Approximate values: calculated results with some random noise added.

In the case of LaOBr on ZrSe3, the conduction band offset ΔEc (positive if lower in ZrSe3) from approximate r2SCAN+rVV10 with HSE06 band edges is about 2.02 eV.
System: N on O's site next to N on O's site in monoclinic HfO2 (P21/c); functional: approximate PBE0; binding energy Eb for N_O• + N_O•• ⇌ (N_O–N_O)••• (energy cost of separating the pair): about 3.5 eV.
For reference, the approximate r2SCAN+rVV10 work of separation for orthorhombic SrCO3(001) grown on zinc-blende BeTe(110) is 0.99 J/m2.
In this work, the valence band offset ΔEv (positive if lower in MgSe) for a tetragonal Sr2ZnN2(001)/cubic MgSe(100) junction at the approximate r2SCAN+rVV10 with HSE06 band edges level is about 0.09 eV.
With approximate PBE0, the ε(2−/3−) − Ev for a C dopant on a Si site neighboring a Ti dopant on a Si site in β-N4Si3 (P63/m) is 4.7 eV.
As for a cubic PtP2(100)/orthorhombic CaZrO3(010) junction, the conduction band offset ΔEc (positive if lower in CaZrO3) with approximate r2SCAN+rVV10 with HSE06 band edges comes out at -0.8 eV.
If you need the metastable Ec − ε(3−/4−) for a Si dopant on a Hf site neighboring a W dopant on a Hf site in ordered Hf0.5Zr0.5O2 (Pc, atomically ordered alloy) (remark: some electrons of Si_Hf–W_Hf(-3) may be the host's own), approximate HSE06 hybrid DFT gives 0.17 eV.
The approximate HSE06 hybrid DFT result for the binding energy Eb for neutral defects (energy cost of separating the pair) of N on O's site next to Ta on Hf's site in monoclinic HfO2 (P21/c) is 3.61 eV.
Modelling a C-type Dy2O3(110)/orthorhombic ScAlO3(001) junction (remark: 4f levels left out) with approximate r2SCAN+rVV10 with HSE06 band edges, one finds that the valence band offset ΔEv (positive if lower in ScAlO3) is about -0.16 eV.
As for Si on Ga's site next to interstitial H in CuAu-I ordered InGaAs2 (P-4m2, an ordered alloy) (remark: Si_Ga–H_i(+2) can rearrange into a lower defect), the metastable ε(2+/1+) − Ev with approximate r2SCAN meta-GGA comes out at about 0.7 eV.
In the case of La on Zr's site next to Y on Zr's site in monoclinic ZrO2 (P21/c), the energy of the lowest-lying structure found with net charge -2 and pair distance 4.56 Å, referenced to the closest pair from approximate r2SCAN meta-GGA is 0.14 eV.
In the case of S for Ge in plane 1 (site 4, with 1 Ti, 1 Ge and 2 Si as neighbours) at a contact of amorphous Ti0.50(Si,Ge)0.50 on Si0.5Ge0.5, sample 15, the change in n-type Schottky barrier height from approximate HSE06 + SOC is about -0.44 eV.
